Estimates from a network trained on simulations for possibly hypothetical materials (not calculations).

formula  space group  method  estimated band gap [eV]
Hg2P3Cl  #15  an ML model of an optimally tuned hybrid with spin-orbit coupling  1.86